Rough figures, taken from calculations and perturbed at random.

The segregation energy with respect to a bulk site obtained with approximate r2SCAN (VASP, relaxed, cells: 2) for the Al-for-Si substitution at plane 3, site 1 (4-fold coordinated by Si) in a-Ti<sub>0.50</sub>Si<sub>0.50</sub>-on-Si contact sample 11 is -0.7 eV.
Question: For vacancy-mediated zinc diffusion on the tungsten sublattice in bcc W (Im-3m, no. 229), what is the diffusivity activation energy E<sub>A</sub> in approximate r²SCAN? Answer: about 5.55 eV.
Question: For vacancy-mediated silicon diffusion on the copper sublattice in fcc Cu (Fm-3m, no. 225), what is the E<sub>m</sub> (3D) in approximate r²SCAN? Answer: 0.82 eV.
Method: approximate r2SCAN+rVV10 with HSE06 band edges; property: valence band step from Al<sub>4</sub>C<sub>3</sub> to La<sub>2</sub>O<sub>2</sub>S; structure: Al<sub>4</sub>C<sub>3</sub>(0001) covered by La<sub>2</sub>O<sub>2</sub>S(0001); value: about -2.2 eV.
Question: For vacancy-mediated copper diffusion on the platinum sublattice in fcc Pt (Fm-3m, no. 225), what is the vacancy formation energy E<sub>f</sub> in approximate r²SCAN? Answer: about 0.79 eV.
Result for diffusion of interstitial hafnium in wurtzite ZnO (P6<sub>3</sub>mc, no. 186, charge state +4), approximate r²SCAN level, three-dimensional diffusion barrier (upper limit): about 2.4 eV.
At the approximate HSE06 level, the (+1/0) donor level above the valence band for a complex of boron on the silicon site and a vacancy on the silicon sublattice in zincblende SiGe (ordered arrangement of the alloy atoms) (remark: B_Si–v_Si(+1) can rearrange into a lower defect; B_Si–v_Si can rearrange into a lower defect) is 0.21 eV.
